TaC (100)/single-layer Sb2Te3 junction; ML-r2SCAN+rVV10; ideal work of separation (unrelaxed) 0.75 J m-2
Dy2MoSe6 (I4_1/acd), substitutional fluorine on the selenium site (F_Se); ML-HSE (remark: further charges may be stable; 4f levels left out); (0/-1) acceptor level above the valence band 0.90 eV
Zr3TiO8 (P-1), substitutional nitrogen on the oxygen site (N_O); ML-HSE (remark: further charges may be stable); (+1/0) donor level above the valence band 1.69 eV
amorphous Bi2O3-Ta2O5-Ga2O3 (molar ratio 69:21:10); ML-r2SCAN+rVV10 (remark: a learned potential made the glass); Young's modulus of elasticity 55 GPa
monolayer Bi2Se3 on Sn(101); ML-r2SCAN+rVV10; ideal work of separation (unrelaxed) 0.41 J m-2
In2CePuSe4 (P2/m); ML-r2SCAN+rVV10; effective mass (holes) 1.09 m_0
junction between GaAs0.5Sb0.5 and In0.25Al0.75As grown on InAs(001); ML-HSE06 + spin-orbit coupling (remark: this method failed a lab check); barrier height for holes going from GaAs0.5Sb0.5 to In0.25Al0.75As 0.62 eV
Mg2Ni4GeSb2As (P4/m), Ni–Sb antisite pair, charge: 0; ML-r²SCAN; energy cost of swapping two nearby atoms 2.69 eV